Estimates, from a fitted model

For each compound: ML-estimated energy gap [eV]; ML-estimated formation enthalpy [eV/atom]
indium gallium arsenide In₀.₉₂Ga₀.₀₈As, 0.48 -0.29
tantalum aluminum iron oxide TaAlFe₂O₆, 2.25 -2.54
KAgSnSe3, 1.61 -0.64
Al₈CaH₄O₁₅, 7.00 -2.95
Mg3HgS4, 3.07 -1.30
AgCe₂HO₃, 2.00 -2.62
BiI2.98Br0.02, 1.82 -0.39
BaMn₂P₄Te₁₄, 0.80 -0.31